Estimates for ideal, clean interfaces

| Compound | Theory | Remark | Result |
|---|---|---|---|
| MgI$_2$ (0001) (P$\bar{3}$m1)/SrCl$_2$ (111) (Fm$\bar{3}$m) interface | ML-predicted r²SCAN+rVV10 | - | ideal work of separation (W$_{sep}$) 0.2 J/m^2 |
| Si$_2$N$_2$O (100) (Cmc2$_1$)/GaF$_3$ (0001) (R$\bar{3}$c) interface | ML-predicted r²SCAN+rVV10 | - | ideal work of separation (W$_{sep}$) 2.2 J/m^2 |
| Fm-3m CeO2(110) on P3121 BeF2(01-11) | ML-predicted r²SCAN+rVV10 | - | ideal work of separation (W$_{sep}$) 1 J/m^2 |
| AgMg (110)–Sn-terminated SrSnO$_3$ (010) (orthorhombic perovskite structure) interface | ML-predicted r²SCAN+rVV10 | this method failed a lab check: a work of adhesion's change between two substrates | separation work 2.1 J/m^2 |
| P42/nmc HfO2(001) on Amm2 BaTiO3(100) | ML-predicted r²SCAN+rVV10 | - | ideal work of separation (W$_{sep}$) 1.7 J/m^2 |
| LaBi (100) (Fm$\bar{3}$m)/HfRu (100) (Pm$\bar{3}$m) interface | ML-predicted r²SCAN+rVV10 | - | ideal work of separation (W$_{sep}$) 3.2 J/m^2 |
| Zr$_2$Si (001) (I4/mcm)/RbIO$_3$ (11$\bar{2}$0) (R3m) interface | ML-predicted r²SCAN+rVV10 | this method failed a lab check: work of separation | ideal work of separation (W$_{sep}$) 6.2 J/m^2 |
| K (110)–La$_2$SiO$_5$ (100) (X1 oxyorthosilicate structure) interface | ML-predicted r²SCAN+rVV10 | this method failed a lab check: a work of adhesion's change between two substrates | separation work 0.6 J/m^2 |
| YB$_2$ (10$\bar{1}$0) (P6/mmm)/Ni$_3$N (11$\bar{2}$1) (P6$_3$22) interface | ML-predicted r²SCAN+rVV10 | - | ideal work of separation (W$_{sep}$) 4.8 J/m^2 |
| LaS (100) (Fm$\bar{3}$m)/TiO$_2$ (112) (I4$_1$/amd) interface | ML-predicted r²SCAN+rVV10 | this method failed a lab check: work of separation | ideal work of separation (W$_{sep}$) 1.4 J/m^2 |
| Ho (0001) (P6$_3$/mmc)/MgTe (10$\bar{1}$0) (P6$_3$mc) interface | ML-predicted r²SCAN+rVV10 | this method failed a lab check: work of separation | ideal work of separation (W$_{sep}$) 1.2 J/m^2 |
| InSe (0001) (R3m)/RbLuSe$_2$ (0001) (R$\bar{3}$m) interface | ML-predicted r²SCAN+rVV10 | - | ideal work of separation (W$_{sep}$) 0.3 J/m^2 |
| Ba$_3$P$_4$ (110) (Fdd2)/FeAs$_2$ (101) (Pnnm) interface | ML-predicted r²SCAN+rVV10 | - | ideal work of separation (W$_{sep}$) 1.1 J/m^2 |
| Pm-3m MgPd(100) on C2/m NbAs2(20-1) | ML-predicted r²SCAN+rVV10 | - | ideal work of separation (W$_{sep}$) 2.4 J/m^2 |
| V$_2$AlC (0001) (P6$_3$/mmc)/BaNb$_4$O$_6$ (001) (P4/mmm) interface | ML-predicted r²SCAN+rVV10 | - | ideal work of separation (W$_{sep}$) 2.4 J/m^2 |
| TeO$_3$ (01$\bar{1}$2) (R$\bar{3}$c)/SrCaGe (001) (Pnma) interface | ML-predicted r²SCAN+rVV10 | - | ideal work of separation (W$_{sep}$) 4.2 J/m^2 |
| ThRh$_3$ (100) (Pm$\bar{3}$m)/Ni$_3$S$_2$ (10$\bar{1}$1) (R32) interface | ML-predicted r²SCAN+rVV10 | - | ideal work of separation (W$_{sep}$) 3.3 J/m^2 |
| Fddd Ag2SO4(011) on Pnma CaZrO3(010) | ML-predicted r²SCAN+rVV10 | - | ideal work of separation (W$_{sep}$) 1.2 J/m^2 |
| SrSn$_2$As$_2$ (0001) (R$\bar{3}$m)/Hf$_2$N$_2$S (0001) (P$\bar{3}$m1) interface | ML-predicted r²SCAN+rVV10 | this method failed a lab check: work of separation | ideal work of separation (W$_{sep}$) 0.4 J/m^2 |
| BaWO$_4$ (112) (I4$_1$/a)/Sr$_4$As$_2$O (001) (I4/mmm) interface | ML-predicted r²SCAN+rVV10 | - | ideal work of separation (W$_{sep}$) 0.5 J/m^2 |
| MgSe$_2$ (100) (Pa$\bar{3}$)/BaHI (001) (P4/nmm) interface | ML-predicted r²SCAN+rVV10 | - | ideal work of separation (W$_{sep}$) 0.5 J/m^2 |
| In (101) (I4/mmm)/BaMg$_2$As$_2$ (0001) (P$\bar{3}$m1) interface | ML-predicted r²SCAN+rVV10 | this method failed a lab check: work of separation | ideal work of separation (W$_{sep}$) 0.8 J/m^2 |
| InGaP$_2$ (100) (P$\bar{4}$m2) [zincblende (110)]/CdS (110) (F$\bar{4}$3m) interface | ML-predicted r²SCAN+rVV10 | - | ideal work of separation (W$_{sep}$) 1.4 J/m^2 |
| Hf$_2$Si (211) (I4/mcm)/Ni$_3$Sn$_4$ (100) (C2/m) interface | ML-predicted r²SCAN+rVV10 | - | ideal work of separation (W$_{sep}$) 3.4 J/m^2 |